These calculated values have been blurred a little, so none is exact.

Turning to manganese sitting on aluminum or gallium sites where the Al0.25Ga0.75N layer meets the underlying GaN(0001) (2.85 × 10¹⁴ atoms per square centimeter), the approximate r²SCAN E_seg (relative to bulk GaN) amounts to about 0.0 eV.
For interfacial As-site Se in the Al0.5Ga0.5As/GaAs(001) heterostructure (1.56 × 10¹⁴ atoms per square centimeter), approximate HSE gives the E_seg (relative to bulk GaAs) as -0.07 eV.
For Mn in place of Al or Ga at the interface of Al0.25Ga0.75As on GaAs(001) (1.56×10¹⁴ per cm²), we find the approximate r²SCAN E_seg (relative to bulk GaAs) to be about 0.00 eV.
For reference, the approximate r²SCAN segregation energy from bulk Ge for beryllium occupying the germanium site at the interface of GaAs grown on (001)-oriented germanium (1.55 × 10¹⁴ atoms per square centimeter) is about -0.5 eV.
The approximate r²SCAN data give the E_seg (relative to bulk GaAs) for interfacial As-site Bi in the Al0.25Ga0.75As/GaAs(001) heterostructure (0.78 × 10¹⁴ atoms per square centimeter) as 0.0 eV.
If approximate HSE is used for interfacial N-site S in the In0.25Ga0.75N/GaN(0001) heterostructure (2.85 × 10¹⁴ atoms per square centimeter), the resulting E_seg (relative to bulk GaN) is about -0.5 eV.
The E_seg (relative to bulk Si0.5Ge0.5) that approximate r²SCAN assigns to the Cu interstitial at the interface between Si0.5Ge0.5 and the Si(111) substrate (1.95 × 10¹⁴ atoms per square centimeter) (remark: another sort of site lies lower; the alloy is an ordered stand-in) is -0.3 eV.
Our approximate r²SCAN estimate of the E_seg (relative to bulk In0.5Ga0.5As) for iron sitting on gallium or indium sites where the In0.5Ga0.5As layer meets the underlying InP(001) (1.43 × 10¹⁴ atoms per square centimeter) is -0.03 eV.
System: interstitial F at the In0.25Ga0.75As/GaAs(001) interface (0.78 × 10¹⁴ atoms per square centimeter); functional: approximate r²SCAN; E_seg (relative to bulk GaAs): -0.14 eV.
Our approximate r²SCAN estimate of the E_seg (relative to bulk Al0.5Ga0.5As) for P in place of As at the interface of Al0.5Ga0.5As on GaAs(001) (0.78×10¹⁴ per cm²) is 0.0 eV.
What does approximate r²SCAN give for the segregation energy from bulk Si of In in place of Si at the interface of GaP on Si(001) (0.84×10¹⁴ per cm²)? about -0.8 eV.
Turning to interstitial O at the Si/Si0.75Ge0.25(001) interface (1.66 × 10¹⁴ atoms per square centimeter) (remark: the alloy is an ordered stand-in; a nearly equal site gives another shift), the approximate r²SCAN E_seg (relative to bulk Si0.75Ge0.25) amounts to -0.02 eV.
Result for gallium sitting on aluminum or indium sites where the In0.5Al0.5As layer meets the underlying InP(001) (1.43 × 10¹⁴ atoms per square centimeter), approximate r²SCAN level, E_seg (relative to bulk InP): 0.0 eV.
